Estimated by a model fitted to DFT

ML-predicted HSE06 predicts that a nearest-neighbor pair of a S atom occupying an As site and O in place of one As atom in cubic BAs [F-43m] has a neutral complex dissociation energy of 1.59 eV.
ML-estimated HSE06 predicts that a single O interstitial directly beside the I-on-O substitution in α-quartz SiO2 has a pair binding energy at total charge +1 of 2.3 eV.